Machine-learning estimates, not calculations

Crystal, Functional, Interfacial work of separation [J/m^2]
Rh₂P(110) grown on ScB₁₂(100), estimated r2SCAN+rVV10, 3.04
P4/mbm Nb3B2(110) on Pm-3m HoHg(111), estimated r2SCAN+rVV10, 3.36